Surrogate-model predictions for possibly hypothetical materials (not calculations)

We ran ML-DFT-HSE06 on the point defect Cr_Zr in ordered ZrSe₀.₅S₁.₅ in C2/m, monoclinic (remark: further charges may be stable) and found that its (1+/0) CTL above the VBM is 0.01 eV.
When Ba2CaFeMo2O9 in Pc is calculated with ML-DFT-PBEsol, the shear modulus is 76 GPa.
When Cr2InAgSbO10 in I4/mmm is calculated with ML-r²SCAN+U, the bulk elastic modulus is 148 GPa.
When Ca₃Ni₂Pd₇ in R-3m, rhombohedral is calculated with ML-DFT-r2SCAN, the E_form is -0.48 eV/atom.
We ran ML-HSE06 on a learned potential's paths on migration of the Zn vacancy in Zn₂GeO₄ in R-3, rhombohedral (ion charge: 2, path: the easiest) and found that its activation barrier for hopping is 0.72 eV.
We ran ML-DFT-HSE06 on TaCO4 in P63/m and found that its ε_inf is 3.48.
We ran ML-DFT-r2SCAN on Ta₂TiMn₂In₃Pd₁₂ in P4/nmm, tetragonal and found that its plasma energy is 2.91 eV.
When the Mo₃Ga/4H-SiC(000-1) metal-semiconductor junction is calculated with ML-r²SCAN with HSE06 band edges (remark: this method failed a lab check), the barrier height Φ_Bn is 1.57 eV.